Estimated by a model fitted to DFT

ML-estimated DFT-HSE06 gives K on Hf's site next to Si on Hf's site in monoclinic HfO2 (P21/c) a pairing energy ((K_Hf-Si_Hf)⁰ from K_Hf⁰ + Si_Hf⁰, > 0 is attractive) of 2 eV.

ML-DFT-HSE06 predicts that Ga on Si's site next to Pt on Si's site in 4H-SiC (P63mc) (remark: shallow levels aren't counted) has a transition level ε(3-/2-) measured from the VBM of 2.94 eV.